V_Sr (q = 0) in AgCdMg3Sn2Sr [Cmcm, no. 63] (Sr-rich) was studied in ML-DFT-r2SCAN, where its formation energy equals 2.75 eV.
TiMoThO6 [Cc] was studied in ML-r2SCAN+U+rVV10, where its incompressibility equals 186 GPa.
Within ML-r2SCAN+rVV10, the TaCoS3 homobilayer (remark: this method failed a lab check) is found to have a reversible work of separation per unit interface area of 0.331 J/m².
Within ML-r2SCAN with HSE06 band edges, the V3Rh/gallium nitride (10-10) interface (remark: this method failed a lab check) is found to have a Schottky barrier to the conduction band of 0.72 eV.